Surrogate-model predictions

We ran surrogate HSE06 on a complex of the Li interstitial and Al on the Si sublattice at nearest-neighbour separation in alpha-quartz SiO2 (space group P3221) (remark: shallow levels aren't counted) and found that its thermodynamic 0/-2 level above the valence band is 7.54 eV.
When interstitial Cu next to a K interstitial in monoclinic HfO2 is calculated with ML-HSE06 (remark: shallow levels aren't counted), the +2/0 level, VBM-referenced is 4.53 eV.
When Fe occupying one B site immediately neighbouring Mo substituting for B in bulk hexagonal BN is calculated with ML-predicted HSE06 (remark: shallow levels aren't counted), the E(+1/0) − E_VBM is 2.4 eV.
We ran estimated HSE06 on the Si_N-V_Ga complex in wurtzite GaN (space group P63mc) (remark: shallow levels aren't counted) and found that its -2/-3 ionization level above the VBM is 3.19 eV.
When a complex of a molybdenum atom occupying an indium site and sulfur on the oxygen site in bixbyite In2O3 is calculated with ML-estimated HSE06 (remark: shallow levels aren't counted), the ε(+3/+2) above the valence band maximum is 1.6 eV.
We ran ML-estimated HSE06 on the Bi_Si-V_C complex in 3C-SiC (space group F-43m) (remark: shallow levels aren't counted) and found that its transition level above valence band (+3/+2) is 0.75 eV.
We ran surrogate HSE06 on the Li_Al-Mg_Al complex in corundum (Al2O3) (remark: shallow levels aren't counted) and found that its (+1/0) level measured from the valence band maximum is 0.67 eV.
We ran ML-HSE06 on a complex of a C_O substitution and tellurium in place of one oxygen atom in rutile SnO2 (remark: shallow levels aren't counted) and found that its +2/0 level relative to the VBM is 2.5 eV.